Surrogate-model predictions

| formula | theory | work of separation [J/m²] |
|---|---|---|
| tetragonal CrO2(100) on top of TaN(11-20) [P-62m] | ML-estimated r2SCAN+rVV10 | 2.3 |